Formula; Theory; Remark; Volumetric mass density [g/cm³]
melt-quenched amorphous aluminum silicon oxynitride (Al0.6Si0.4O1.411N0.192); ML-r2SCAN+rVV10; a learned potential made the glass; 2.86